Surrogate-model predictions

{"compound": "TaSi2 (0001) [P6_422] on a LaZn (110) [Pm-3m] substrate", "method": "ML-estimated r2SCAN+rVV10", "work of separation [J/m²]": 2.82}
{"compound": "NiSb (10-10) [P6_3/mmc] on an Y3Ge4 (001) [Cmcm] substrate", "method": "ML-estimated r2SCAN+rVV10", "work of separation [J/m²]": 1.69}